| compound | space group | method | result |
|---|---|---|---|
| CsCrSe2 | #160 | ML-HSE06 | high-frequency relative permittivity 6.93 |
| Lu6Mg5Hg2Te15Se | #5 | ML-r²SCAN | electronic dielectric permittivity εel (r2SCAN meta-GGA) 7.43 |